Predictions of a model fitted to DFT for real and hypothetical materials (not simulated directly).

formula  symmetry  system  functional  remark  result
Hf3Mn18Sn19  Cm  (001) surface  ML-RPBE  -  hydrogen adsorption energy calculated with the RPBE functional -0.29 eV
glassy Te₀.₅Bi₀.₃₈In₀.₁₂  -  -  ML-r²SCAN with HSE06's shift  a learned potential made the glass; this method failed a lab check  predicted Tauc band gap 0.71 eV
BaO(001)–RuAl(110) interface  -  -  ML-r²SCAN+rVV10 with HSE06 band edges  -  barrier height ΦBn 1.17 eV
glassy zirconium silicon oxynitride (Zr₀.₅₇Si₀.₄₃O₁.₃₃₃N₀.₄₄₄)  -  -  ML-r²SCAN+rVV10  a learned potential made the glass  density (d) 4.34 g/cm^3